Estimates from a network trained on simulations for materials that may not exist (not first-principles results):

At the ML-r2SCAN+U level, Ho2CuIrO6 (space group P21/c, monoclinic) shows a CBM effective mass of 5 m₀.

According to ML-HSE, orthorhombic B$_{2}$NaO$_{6}$V (space group Cmc2$_{1}$) has an electronic part of the relative permittivity (ε$_{el}$) of 3.1.

At the ML-r2SCAN, from the Fermi surface level, monoclinic IrSr$_{3}$Zn$_{3}$ (space group C2/m) shows a direction-averaged plasma frequency of 2.7 eV.

At the ML-HSE06 on a learned potential's paths level, interstitial lithium (Li$_{i}$) diffusion in orthorhombic AgLiNa$_{2}$Se$_{2}$ (space group Ibam) (ion charge: 1, path: the easiest) shows a migration energy ΔE$_{m}$ of 0.3 eV.

According to ML-r2SCAN+rVV10, hexagonal InO$_{3}$Sc (space group P6$_{3}$cm) has a static relative permittivity of 18.

According to ML-r2SCAN+rVV10 with HSE06 band edges, Ag on Cl's site in RbCdCl3 (space group Pnma) (remark: further charges may be stable) has an ε(1+/0) − E$_{v}$ of 2.9 eV.

At the ML-r²SCAN level, MnPdPt2 (space group I4/mmm) shows a Drude plasma frequency of 4.4 eV.

At the ML-r²SCAN level, amorphous Ti34La30Nb24Sc12 oxide (remark: a learned potential made the glass) shows a static dielectric constant ε$_{0}$ of 25.

According to ML-r2SCAN+rVV10, amorphous Al$_{0.68}$Ti$_{0.32}$O$_{1.66}$ (remark: a learned potential made the glass) has a formation energy per atom of -3.3 eV/atom.

At the ML-HSE06 + SOC level, In0.125Ga0.875As/Al0.75Ga0.25As0.5Sb0.5 on InP(110) (remark: this method failed a lab check) shows a barrier height for electrons going from the first layer to the second layer of 0.9 eV.

At the ML-r2SCAN with HSE06's shift level, amorphous ZrHfO$_{x}$N$_{y}$ (Zr:Hf = 61:39, O:N = 83:17) (remark: a learned potential made the glass; this method failed a lab check) shows a predicted Tauc band gap of 3.8 eV.

At the ML-HSE level, the (001) surface of FrReO4 (space group Pnma) (from the bulk band edges) shows an ionization energy of 8.5 eV.